Estimated by a model fitted to DFT

trigonal Sb₂Te (0001) on top of hexagonal YGa₂ (112̄0) by estimated r²SCAN+rVV10 → work of separation per unit area 0.95 J/m2
cubic V₃Sb (111) on top of α-Pt₂Si (101) by estimated r²SCAN+rVV10 → work of separation per unit area 4.1 J/m2
tetragonal NbPd₃ (101) on top of cubic SrTe (100) by estimated r²SCAN+rVV10 (remark: this method failed a lab check: work of separation) → work of separation per unit area 1.4 J/m2
AlB2-type ThNi₂ (0001) on top of cubic Nb₃Ge (100) by estimated r²SCAN+rVV10 → work of separation per unit area 4.8 J/m2
tetragonal Sn (101) on top of L21 Co₂MnAl (111) by estimated r²SCAN+rVV10 → work of separation per unit area 3.09 J/m2
C2/m NbAs2(001) on P63/mcm Sc5Ge3(10-10) by estimated r²SCAN+rVV10 → work of separation per unit area 3.11 J/m2
hexagonal Nb₅N₆ (101̄0) on top of orthorhombic ZrGe₂ (010) by estimated r²SCAN+rVV10 → work of separation per unit area 3.79 J/m2
cubic Co₂MnSi (111) on top of hexagonal NiSb (101̄0) by estimated r²SCAN+rVV10 → work of separation per unit area 2.83 J/m2
fcc Pt (100) on top of SiO₂ (001) [I4̄2d] by estimated r²SCAN+rVV10 (remark: this method failed a lab check: work of separation) → work of separation per unit area 1.78 J/m2
pyrochlore Ca₂Nb₂O₇ (110) on top of cubic PbSe (110) by estimated r²SCAN+rVV10 → work of separation per unit area 0.46 J/m2
A15 Nb₃Te (110) on top of hexagonal ScB₂ (112̄0) by estimated r²SCAN+rVV10 → work of separation per unit area 4.44 J/m2
orthorhombic ZrTe₅ (010) on top of SnSe (100) [Pnma] by estimated r²SCAN+rVV10 (remark: this method failed a lab check: work of separation) → work of separation per unit area 0.27 J/m2
Hf-terminated HfB₂ (0001)–Pt (001) interface by estimated r²SCAN+rVV10 (remark: this method has passed no lab check, and failed one on pairs that react) → interface separation energy 6.98 J/m2
tetragonal TiSb₂ (101) on top of palmierite-type Ba₃V₂O₈ (011̄5) by estimated r²SCAN+rVV10 (remark: this method failed a lab check: work of separation) → work of separation per unit area 1.14 J/m2
I4/mcm Ni2B(110) on Pm-3m PdCu3(110) by estimated r²SCAN+rVV10 → work of separation per unit area 4.11 J/m2
Fm-3m Cu(111) on Cccm SrGa2Te4(010) by estimated r²SCAN+rVV10 (remark: this method failed a lab check: work of separation) → work of separation per unit area 0.82 J/m2